Estimates, from a fitted model

# ML-estimated thermal conductivity [W/m·K]; ML-estimated highest phonon frequency [cm-1]; ML-estimated melting point T_m [kelvin]
CuNb2 | 28 266 1606
Y2Cu6S2O5 | 2.4 586 1473
Cs2ZrTeO6 | 3.4 757 1736
ZnTl | 44 109 464
RbGdS2O8 | 2.4 1207 1116
CoSbSc | 4.6 268 1598
Ni2O | 24 471 1466
Ba0.42Sr0.58F2 | 3.5 311 1545
AgGaSeTe | 0.9 236 1044
CdAu2.2Ag0.8 | 120 153 1058
Ti2LaAgO6 | 1.5 835 1753
BeSiP2 | 65 613 1990
Mg0.18Cd0.82Se | 2.8 286 1433
HoIO | 3.1 506 1753
Na0.7Ag0.3InSe2 [Pna21] | 0.75 236 978
ScRuSb | 14 265 1829
BaCs2S2 | 0.8 199 1235
Li4GeSe4 | 2.0 403 1031
Al2Ba5Sb6 | 0.9 260 1395
MgNbBr2Cl5 | 1.0 409 587
Te2Ir0.244Rh0.976 | 6.4 227 1388
Zn3CrN4 | 15 811 1656
NbSe0.78S3.22Cu3 | 2.9 431 1385
chalcopyrite magnesium germanium arsenide | 8 314 1051
Pr3Nd6NbO16 | 1.3 676 2294
VRh2Sc | 16 241 1794
WPbO3 | 5.9 599 1575
PZn | 3.1 377 1174
Bi2Sn0.92Si0.08 | 7.4 174 513
GaZnInS4 | 3.2 368 1380
potassium thioantimonite | 1.1 326 920
AsCrHo2O7 | 3.1 851 2052